Every entry in this file is a machine-learned estimate of what the listed functional would return, not a calculated or measured result. Some random noise has been added.

If surrogate HSE06 is used for a pair of adjacent defects in WSe2 (P63/mmc) comprising La substituting for W and Si substituting for W (remark: all defects neutral), the resulting binding energy is 1.10 eV.
With the surrogate HSE06 functional, the defect-pair binding energy (all species neutral, positive for attraction) for Ba at a site normally held by Ge as a nearest neighbour of a single Cr interstitial in SiGe works out to 2.4 eV.
For AgMg(110) on aluminium diboride-type ScB2(10-11) with Cr at a coverage of 0.33 ML trapped beneath the film (remark: not checked against measurements), we find the surrogate r2SCAN relaxed work of separation to be about 2.2 J/m2.
In the surrogate HSE06 description of a defect pair in Ge (Fd-3m) with a single C atom replacing Ge next to substitutional Sb on the Ge site, the pair binding strength (energy by which the neutral pair lies below its separate neutral constituents) is 0.03 eV.
Evaluating the minimum segregation energy (interface minus semiconductor interior, at the most favourable site) for substitutional Zn on the Si site at the interface that Si(111) forms with HfNi2Si2 (relaxed from COD 1539240) (remark: an idealized interface) with surrogate r2SCAN gives about -1.6 eV.
Method: surrogate HSE06; property: full dissociation energy (cost of separating the cluster into a vacancy and individual dopants, all neutral); structure: the vacancy-dopant cluster Te2As2V in Ge; value: 7.81 eV.
For a single As atom replacing Si at the interface of Si(111) with an overlayer of Yb (remark: an idealized interface), we find the surrogate r2SCAN interface segregation energy (lowest-energy interface site minus semiconductor bulk site) to be -0.80 eV.
